tetragonal Zr3GeO8(101) deposited on cubic GaN(110); ML-r2SCAN+rVV10 (remark: this method failed a lab check); work of separation 1.81 J m⁻²